Values estimated by a neural network (not calculations).

crystal  space group  functional  Debye characteristic temperature from the first moment of the phonon spectrum [K]
NiSiF6  R-3  ML-r²SCAN+U+rVV10  734
orthorhombic Ba₂SiS₃F₂  Pmm2, no. 25  ML-r2SCAN  426
YAsTe  Pnma  ML-r²SCAN+rVV10  258
cubic Al₄Ni₂N  Fd3̄m, no. 227  ML-r2SCAN  577
rhombohedral Li₃Sc₃ZrS₈  R3̄m, no. 166  ML-r2SCAN  423
monoclinic FeGaO₃ (gallium ferrite)  C2/m, no. 12  ML-r2SCAN  726
ZrPdBi  F-43m  ML-r2SCAN  213
orthorhombic Ba₅As₂O₂  Ima2, no. 46  ML-r²SCAN+rVV10  247
P9PtO25  P3  ML-r²SCAN+U  1066
rhombohedral RbBiS₂  R3̄m, no. 166  ML-r²SCAN+rVV10  253
orthorhombic Na₆Li₂V₃FeO₉  Imm2, no. 44  ML-r²SCAN+U  621
monoclinic CrSn₂O₆  C2/m, no. 12  ML-r²SCAN+rVV10  754
In2TiO5  Cmc21  ML-r2SCAN  670
Y6SO12  R-3  ML-r2SCAN  711
WCo3  P42/mnm  ML-r2SCAN  384
rhombohedral Rb₂NaGe₄AsS₁₃  R3̄m, no. 166  ML-r²SCAN+rVV10  400
hexagonal Er (erbium)  P6₃/mmc, no. 194  ML-r2SCAN  160
monoclinic Sr₂V₂O₇ (strontium pyrovanadate)  C2/m, no. 12  ML-r²SCAN+U  693
Y2Th2CdCuS8  Cc  ML-r2SCAN  340
orthorhombic Ba₂LaInSe₅  Cmc2₁, no. 36  ML-r²SCAN+rVV10  218
orthorhombic GdGaIn₂O₆  Aem2, no. 39  ML-r2SCAN  632
triclinic Li₇Zn₃Ag₃Bi₄Se₁₁  P1̄, no. 2  ML-r²SCAN+rVV10  290
Y2Pb2O7  P21/c  ML-r²SCAN+U  578
monoclinic TlEuInS₃  P2₁/c, no. 14  ML-r²SCAN+rVV10  275
Y3In3ZrSe8  R-3m  ML-r²SCAN+rVV10  228
orthorhombic Hg₆PoOs₇O₁₉  Immm, no. 71  ML-r2SCAN  604
trigonal K₂ZrF₆ (potassium hexafluorozirconate)  P3̄m1, no. 164  ML-r2SCAN  431
Al2GeO5  P-1  ML-r2SCAN  917
tetragonal LiGaTe₂ (lithium gallium telluride)  I4̄2d, no. 122  ML-r²SCAN+rVV10  319
tetragonal TiCrSbS₆  P4₂nm, no. 102  ML-r²SCAN+U  447
Ho2O2(CN2)  P-3m1  ML-r2SCAN  876
CuSe3  P212121  ML-r²SCAN+rVV10  266